ML-r²SCAN gives dilute-limit S incorporation in nickel (Fd-3m) a heat of solution from its element of 0.34 eV.
ML-r2SCAN+rVV10 predicts that Al$_{2}$CoSe$_{4}$ (R-3m) has a hole mass of 2.33 m_e.
ML-r2SCAN+rVV10 predicts that Cd$_{4}$MgS$_{5}$ (I-4) has a shear modulus of 16.9 GPa.
ML-r2SCAN+rVV10 gives a (100) slab of Y$_{2}$Te$_{2}$S (Pnma) an ionization potential of 5.49 eV.